ML-r2SCAN gives La3Pa6Cd2FeO24 in C2/c, monoclinic a CBM effective mass of 13.8 m_e.

ML-r2SCAN+rVV10 gives Sn(AsF4)F in Cc, monoclinic a CBM effective mass of 1.36 m_e.

ML-r2SCAN predicts that Ca2Ta2O7 in C2/m, monoclinic has a CBM effective mass of 2.50 m_e.

ML-r2SCAN gives Y9Nb4Bi3O28 in P-1, triclinic a CBM effective mass of 2.57 m_e.